Calculated results with some random noise added

approximate hybrid DFT (HSE06) run on monoclinic hafnium(IV) oxide, Nb(Hf)–Vac(O) complex finished: transition level below conduction band (+3/+2) = 2.78 eV
approximate hybrid DFT (HSE06) run on SiC [P63mc], S migration by the vacancy mechanism, 4H, on Si's site, paired with a vacancy of Si, charge -2 finished: migration barrier (within the (0 0 1) plane) = 5.11 eV